These calculated values have been blurred a little, so none is exact.

Based on approximate hybrid DFT (HSE06), the three-dimensional migration energy for diffusion of interstitial Sn in zinc-blende boron nitride (F-43m, doubly positive) is estimated at about 7.14 eV.
Question: For diffusion of interstitial Ca in AlN (aluminium nitride) (doubly positive), what is the 2D migration barrier in the (0 0 1) plane in approximate hybrid DFT (HSE06)? Answer: about 0.5 eV.
At the approximate DFT (r2SCAN) level, the three-dimensional migration energy for diffusion of interstitial Ar in ordered zinc-blende GeSi (F-43m, net charge 0) is 1.58 eV.
Based on approximate DFT (r2SCAN), the three-dimensional migration energy for diffusion of interstitial In in garnet Y3Al5O12 (Ia-3d, singly positive) is estimated at 0.78 eV.
For the migration barrier E_m in the [0 0 1] direction of diffusion of interstitial B in polar orthorhombic hafnium(IV) oxide (Pca2_1, triply positive), approximate hybrid DFT (HSE06) yields about 0.5 eV.
Entry for vacancy-assisted diffusion of substitutional Ta on Rh sites in Rh (elemental rhodium): approximate DFT (r2SCAN) three-dimensional migration energy = 2.14 eV.
The approximate hybrid DFT (HSE06) value of the three-dimensional migration energy for diffusion of interstitial Ru in ZnTe (zinc telluride) (net charge 0, unpaired electrons: 2) (remark: The search reached its limit of time before it had tried every likely hop, so a lower path is likelier than usual) is 0.72 eV.
For a system consisting of diffusion of interstitial B in Ge (germanium) (singly positive), the approximate hybrid DFT (HSE06) three-dimensional migration energy is about 0.64 eV.
The predicted 2D migration barrier in the (1 0 0) plane for diffusion of interstitial Fe in monoclinic zirconium(IV) oxide (P2_1/c, net charge 0, unpaired electrons: 2), using approximate hybrid DFT (HSE06), is 2.4 eV.
For reference, the approximate hybrid DFT (HSE06) three-dimensional migration energy for vacancy-assisted diffusion of substitutional Al on Cd sites in CdTe (cadmium(II) telluride) (singly negative) is about 2.1 eV.
The approximate hybrid DFT (HSE06) result for the three-dimensional migration energy of vacancy-assisted diffusion of substitutional Mg on Zn sites in zinc-blende ZnS (F-43m, doubly negative) is about 1.42 eV.
